Calculated results with some random noise added

| Formula | Case | Functional | Remark | Pairing energy (energy cost of separating the pair) for (Al_Hf–Sr_Hf) (q = -1) formed from Al_Hf (q = -1) + Sr_Hf (q = 0) [eV] |
|---|---|---|---|---|
| monoclinic hafnium oxide | Al_Hf–Sr_Hf complex | approximate HSE06 | the host may rearrange around Al_Hf–Sr_Hf(-1); the host may rearrange around Sr_Hf(0) | 1.79 |